Machine-learning estimates, not calculations

Q: What does estimated HSE06 give for a vacancy–Cl defect pair (Vac_O–Cl_i) in zircon-type ZrSiO4?
A: The pair binding energy (isolated defects minus complex) for E_F at midgap is 2.54 eV.

Task: estimate the estimated HSE06 result for a B–S defect pair (B_Al–S_O) in θ-alumina [No. 12].
Answer: pair binding energy (isolated defects minus complex) for (B_Al-S_O) (q = 0) from B_Al (q = 0) + S_O (q = 0) 0.9 eV

Q: What does ML-HSE06 give for a Cl–Hf defect pair (Cl_O–Hf_Ti) in anatase titanium dioxide [No. 141]?
A: The pair binding energy (isolated defects minus complex) for (Cl_O-Hf_Ti) (q = +7) from Cl_O (q = +7) + Hf_Ti (q = 0) is -0.19 eV.

Q: What does surrogate HSE06 give for a Cl–In defect pair (Cl_Si–In_Si) in c-silicon?
A: The pair binding energy (isolated defects minus complex) for E_F at the CBM is 1.41 eV.

Q: What does ML-HSE06 give for Na on Ga's site next to Zr on Ga's site in β-Ga2O3 [C2/m]?
A: The pair binding energy (isolated defects minus complex) for neutral pair from neutral constituents is 3.72 eV.

Task: estimate the surrogate HSE06 result for a Ti–vacancy defect pair (Ti_Sn–Vac_O) in romarchite (tin monoxide).
Answer: pair binding energy (isolated defects minus complex) for (Ti_Sn-Vac_O) (q = +2) from Ti_Sn (q = 0) + Vac_O (q = +2) 0.04 eV

Q: What does estimated HSE06 give for a Si–Li defect pair (Si_C–Li_i) in 4H-silicon carbide?
A: The pair binding energy (isolated defects minus complex) for neutral pair from neutral constituents is 0.36 eV.

Task: estimate the ML-predicted HSE06 result for Cd on Ga's site next to W on Ga's site in wurtzite GaN [P63mc].
Answer: pair binding energy (isolated defects minus complex) for (Cd_Ga-W_Ga) (q = 0) from Cd_Ga (q = -1) + W_Ga (q = +1) 0.64 eV